Values estimated by a neural network for materials that may not exist (not simulated directly):

ML-r²SCAN+rVV10 with HSE06 band edges run on BPS4 (boron thiophosphate) in I222, orthorhombic, substitutional Si impurity at the B site (Si_B) (remark: further charges may be stable) finished: transition level above valence band (+1/0) = 2.14 eV
ML-r²SCAN with HSE06's shift run on a-Ta–Ga–Se (64 at.% Ta, 25 at.% Ga and 11 at.% Se) (remark: a learned potential made the glass; this method failed a lab check) finished: predicted Tauc gap = 2.68 eV
ML-HSE06 run on Ba2RuIrO6 in P21 finished: electronic permittivity = 7.69
ML-r²SCAN run on CsCdZn3As2P in Pmm2 finished: mean electron mass = 0.188 m_e
ML-r²SCAN run on Sc6CrAg2MoPd7 in P21/m, monoclinic finished: shear modulus = 39.4 GPa
ML-r²SCAN run on rhodium gold germanide (Rh2AuGe4) in R-3m, rhombohedral finished: energy of formation = -0.24 eV/atom
ML-r²SCAN run on BaSi/diamond(111) interface finished: interface energy = 3.39 J/m²
ML-r²SCAN run on Zr–Mo–Si amorphous alloy (43 at.% Zr, 36 at.% Mo and 21 at.% Si) (remark: a learned potential made the glass) finished: formation energy = -0.22 eV/atom